# Predictions of a model fitted to DFT for possibly hypothetical materials

We ran ML-r2SCAN on a neutral B vacancy in BS [R-3] (B-rich) and found that its defect formation energy is 2.2 eV.
When Cu4Ag9Au31Se6S16 [Ibam] is calculated with ML-HSE06, the predicted band gap Eg is 1.3 eV.
We ran an ML model of a dielectric-dependent hybrid+SOC on Y0.5Bi0.5Al0.5Lu0.5O3/Ba0.5Ca0.5Sn0.75Ti0.25O3 on PbHf0.5Ge0.5O3(001) (remark: this method failed a lab check) and found that its VBO (Y₀.₅Bi₀.₅Al₀.₅Lu₀.₅O₃ relative to Ba₀.₅Ca₀.₅Sn₀.₇₅Ti₀.₂₅O₃) is 1.6 eV.
When non-crystalline hafnium barium silicon zirconium oxynitride (Hf₀.₆₄Ba₀.₂Si₀.₁Zr₀.₀₆O₁.₃₅₄N₀.₂₉₇) is calculated with ML-r2SCAN+rVV10 (remark: a learned potential made the glass), the modulus of elasticity is 105 GPa.
When CaLa2PtO6 [P21/c] is calculated with ML-r2SCAN+rVV10, the effective mass of a hole (m*h) is 2.7 mₑ.
We ran ML-r2SCAN+rVV10 with HSE06 band edges on monolayer ZrS2 on Ta(111) (remark: this method failed a lab check) and found that its electron Schottky barrier is 0.6 eV.
When a fluorine dopant on an oxygen site in indium(III) nitrate [Cc, monoclinic] is calculated with ML-r2SCAN with HSE06 band edges (remark: further charges may be stable), the (+1/0) level relative to the valence band maximum is 1.9 eV.
When amorphous Si57Zn25Ti18 oxide is calculated with ML-r2SCAN+rVV10 (remark: a learned potential made the glass), the mass per unit volume is 3.1 g/cm^3.
We ran ML-r2SCAN on a (311)-oriented Hf₆Zn₆O surface [Fd-3m, cubic] and found that its work function is 3.8 eV.
We ran ML-r2SCAN on LaVO₃Br [C2/m, monoclinic] and found that its predicted band gap Eg is 0.9 eV.
We ran ML-r2SCAN on Tm₃Y₂Pt₄ [P2₁/c, monoclinic] (remark: 4f levels left out) and found that its predicted band gap Eg is 0.0 eV.
We ran ML-r2SCAN on C49-TiSi2 on Ga2AsSb(110) and found that its interfacial energy σ is 1.0 J/m².
When La₈YAl₃N₁₂ [P2₁, monoclinic] (temp. 300 K) is calculated with ML-r2SCAN, the isotopically pure lattice thermal conductivity is 1.9 W/(m·K).
We ran an ML model of a dielectric-dependent hybrid+SOC on the CaSnO₃–Ba₀.₅Sr₀.₅Sn₀.₇₅Ge₀.₂₅O₃ heterointerface (substrate: SrHf₀.₂₅Ti₀.₇₅O₃(001)) (remark: this method failed a lab check) and found that its VBO (CaSnO₃ relative to Ba₀.₅Sr₀.₅Sn₀.₇₅Ge₀.₂₅O₃) is -0.3 eV.
We ran ML-r2SCAN on Bi4O5F2 [P21] and found that its E_f is -1.6 eV atom⁻¹.
When an oxygen monovacancy in Ta₂SiS₈O [Pbcn, orthorhombic] is calculated with ML-r2SCAN+rVV10 with HSE06 band edges (remark: further charges may be stable), the (0/-1) level relative to the valence band maximum is 1.4 eV.
We ran ML-r2SCAN+rVV10 on a (100)-oriented Y₃Te₂Se₂ surface [C2/m, monoclinic] and found that its E_surf is 0.7 J/m².
We ran ML-HSE06 on a learned potential's paths on strontium vacancy migration in SrTa(AsO₄)₂ [C2/m, monoclinic] (ion charge: 2, path: the easiest) and found that its migration barrier is 1.7 eV.
When a (010)-oriented strontium zinc oxide surface [Pna2₁, orthorhombic] (from the bulk band edges) is calculated with ML-r2SCAN, the ionization energy is 4.3 eV.
When LiAgCa₂F₆ [P2₁2₁2₁, orthorhombic] is calculated with ML-r2SCAN, the effective mass of a hole (m*h) is 21 mₑ.
We ran ML-r2SCAN on a (210)-oriented Ga₂AlSe₂S₂ surface [Pnnm, orthorhombic] and found that its E_surf is 0.4 J/m².
When MgInMoO₄ [Imma, orthorhombic] is calculated with ML-HSE06, the high-frequency dielectric constant ε∞ is 4.1.
We ran ML-HSE06 on a learned potential's paths on barium vacancy migration in Ba₃In₂O₆ [I4/mmm, tetragonal] (ion charge: 2, path: the easiest) and found that its migration barrier is 1.1 eV.
We ran ML-r2SCAN+U+rVV10 on a (10-1)-oriented K₂Cu(SCl₄)₂ surface [P-1, triclinic] and found that its E_surf is 0.2 J/m².